Formula  Functional  Remark  Work of separation [J/m²]
interface between Ca(111) and NbO(110)  ML-r2SCAN+rVV10  this method failed a lab check  2.30